Machine-learning estimates, not calculations

a film of tetragonal tungsten disilicide (110) on cubic TbMg (111) was studied in surrogate r2SCAN+rVV10, where its work of separation equals 2.84 J/m².
a film of hexagonal pentatitanium trisilicide (10-10) on tetragonal hafnium oxide (100) was studied in surrogate r2SCAN+rVV10 (remark: this method failed a lab check: work of separation), where its work of separation equals 2.89 J/m².
a film of orthorhombic neodymium(III) sulfide (101) on rhombohedral strontium nitride iodide (10-14) was studied in surrogate r2SCAN+rVV10, where its work of separation equals 0.95 J/m².
a film of cubic LaPd3 (100) on cubic gallium arsenide (110) was studied in surrogate r2SCAN+rVV10 (remark: this method failed a lab check: work of separation), where its work of separation equals 2.01 J/m².